To the reader: each result here is what a machine-learned model estimates the named functional would give, not a calculation or measurement. Some random noise has been added.

The surrogate r²SCAN number for the separation energy per unit area (after relaxation, impurity kept on the side that minimizes the energy) of YOF(0001) coated with Pd(001), with 12.9 N atoms per square nanometre at the boundary (remark: not checked against measurements) is 0.12 J m-2.
Based on surrogate HSE06, the binding energy Eb (neutral pair from neutral constituents, positive means attraction) for a pair made of yttrium substituting for silicon and a vanadium interstitial defect in alpha-quartz silica is estimated at about 7.4 eV.
[surrogate r²SCAN] The work of separation for the Nb(110)/B-terminated Ta2B(001) interface with 1.2e15 atoms/cm² of Ti (remark: not checked against measurements) is 3.9 J m-2.
For reference, the surrogate r2SCAN+rVV10 relaxed work of separation (impurity left on the energetically preferred surface) for Nb(110) in contact with LiF(110) across an interface containing Cl at a coverage of 1/4 ML (remark: this method failed a lab check: a work of adhesion's change between two substrates) is 0.5 J m-2.
